Estimates for ideal, clean interfaces

Within surrogate r2SCAN+rVV10, the MgPSe3(0001)/BaPdS2(110) interface is found to have a work of separation per unit area of 0.34 J/m2.
Within surrogate r2SCAN+rVV10, Pnnm CrB4(101) on Fm-3m Th(100) is found to have a work of separation per unit area of 3.01 J/m2.
Al(111) on ZrSi2(001) (C49 structure) was studied in surrogate r2SCAN+rVV10 (remark: this method has passed no lab check, and failed one on pairs that react), where its interface separation energy equals 2.15 J/m2.
Within surrogate r2SCAN+rVV10, the NdAlO3(0001)/CaAl4O7(100) interface is found to have a work of separation per unit area of 2.09 J/m2.
Within surrogate r2SCAN+rVV10, P213 OsSi(100) on P213 RuGe(100) is found to have a work of separation per unit area of 4.85 J/m2.
Within surrogate r2SCAN+rVV10, P6/mmm ZrB2(0001) on Pm-3m Cu3Au(111) is found to have a work of separation per unit area of 3.94 J/m2.
Within surrogate r2SCAN+rVV10, Fm-3m TbTe(100) on Fd-3m TiW(110) [bcc (110)] is found to have a work of separation per unit area of 2 J/m2.
Within surrogate r2SCAN+rVV10, the hexagonal Co(0001)/ScSi(111) interface is found to have a work of separation per unit area of 3.34 J/m2.
Within surrogate r2SCAN+rVV10, P63/mmc CuS(0001) on P-3m1 Ta2C(10-10) is found to have a work of separation per unit area of 4.89 J/m2.
the Ir4Si5(100)/SrGd2O4(100) interface was studied in surrogate r2SCAN+rVV10 (remark: this method failed a lab check: work of separation), where its work of separation per unit area equals 1.52 J/m2.
Within surrogate r2SCAN+rVV10, the V3B4(001)/ZnIn2Se4(100) interface (remark: this method failed a lab check: work of separation) is found to have a work of separation per unit area of 2.08 J/m2.
I4/mcm TiSb2(112) on Fd-3m ZrMo2(111) was studied in surrogate r2SCAN+rVV10, where its work of separation per unit area equals 3.91 J/m2.